Approximate values: calculated results with some random noise added.

System: the (V$_{C}$ + V$_{C}$) complex in cubic diamond (C); functional: approximate DFT-HSE06; binding energy E$_{b}$ for V$_{C}^{-1}$ + V$_{C}^{-1}$ ⇌ (V$_{C}$-V$_{C}$)$^{-2}$ (positive means attraction): 3.05 eV.
The value we adopt for the approximate r2SCAN (VASP, unrelaxed) segregation energy relative to the bulk of the phosphorus dopant replacing germanium at site 3 of atomic plane 5 (coordinated by 2 Ge and 2 Si) at the interface between Si$_{0.5}$Ge$_{0.5}$ and amorphous Ti$_{0.50}$(Si,Ge)0.50, sample 22 is about -0.6 eV.
Approximate HSE06 + spin-orbit coupling segregation energy relative to the bulk for Ga for Si in plane 2 (site 2, with 4 Si as neighbours) at a contact of amorphous Ti0.33Si0.67 on Si, sample 4: -0.9 eV.
The approximate r2SCAN+rVV10 data give the unrelaxed separation energy per unit area for monolayer HfS$_{2}$ on a Pt(111) electrode (remark: the sheet didn't stay whole) as 1.64 J/m2.
Going by approximate DFT-r2SCAN, the E$_{a}$ for diffusion for diffusion of the Zn$_{Ta}$-V$_{Ta}$ complex in bcc Ta (Im$\bar{3}$m, cubic) should be 3.59 eV.
Approximate DFT-HSE06 predicts the energy for N-site substitution in the GaN interior with respect to the main interfacial site for O replacing N at the interface between In$_{0.25}$Ga$_{0.75}$N and the GaN(0001) substrate (areal density 2.85 × 10¹⁴ cm⁻²) to be about 0.5 eV.
For a-Zr$_{0.50}$Si$_{0.50}$/Si (contact sample 2, dopant: Sb_Si, plane 4, site 1, NN: 4 Si), the electron Schottky barrier shift Δφ$_{Bn}$ at the approximate r2SCAN (VASP, unrelaxed) level of theory is -0.66 eV.
With the approximate HSE06 + spin-orbit coupling functional, the valence band discontinuity ΔE$_{v}$ (positive if higher in AlAs$_{0.8125}$Sb$_{0.1875}$) for AlAs0.8125Sb0.1875/In0.375Ga0.625As on In0.3125Ga0.6875As(001) works out to about -0.32 eV.
Note that the approximate DFT-r2SCAN relative energy of the most stable configuration found at 3.64 Å separation (q = 0, closest pair set to zero) for the (Be$_{Al}$ + S$_{N}$) complex in AlN is about 1.11 eV.
The approximate DFT-HSE06 prediction for the binding energy E$_{b}$ for Fermi level in the middle of the gap (positive means attraction) of the (P$_{C}$ + O$_{i}$) complex in 4H-SiC (P6$_{3}$mc, hexagonal) (remark: P_C–O_i(+1) is lower with its parts further apart) is about 0.32 eV.
Within approximate DFT-r2SCAN, the barrier to long-range migration in three dimensions for Ga migration by the vacancy mechanism in Ir (Fm-3m, fcc, on Ir's site, paired with a vacancy of Ir) comes to 2.02 eV.
What does approximate r2SCAN+rVV10 with HSE06 band edges give for the valence band discontinuity ΔE$_{v}$ (positive if higher in AgTaF$_{6}$) of P42/mcm AgTaF6(110) on Pm-3m PbTiO3(110)? -1.61 eV.
